Estimates for ideal, clean interfaces

Formula, Method, Remark, Work of separation [J/m²]
PdCoO₂(0001) on top of ThOSe(001), surrogate r2SCAN+rVV10, this method failed a lab check: work of separation, 2.23
BaNb₄O₆(001) on top of NbRu(101), surrogate r2SCAN+rVV10, -, 2.73
MoN(101̄1) on top of Ta₃S₂(010), surrogate r2SCAN+rVV10, -, 1.61
VN(100) on top of MoP(101̄1), surrogate r2SCAN+rVV10, -, 2.32
P-3m1 Ag2F(01-11) on Fm-3m Ar(110), surrogate r2SCAN+rVV10, this method failed a lab check: work of separation, 0.15
NbN(110) covered by K(110), surrogate r2SCAN+rVV10, "this method has passed no lab check, and failed one on pairs that react", 1.21
Hf-terminated SrHfO₃(010) covered by Rh(001), surrogate r2SCAN+rVV10, this method failed a lab check: a work of adhesion's change between two substrates, 1.73
ZrTe(112̄0) on top of Sm₂O₂S(0001), surrogate r2SCAN+rVV10, this method failed a lab check: work of separation, 1.5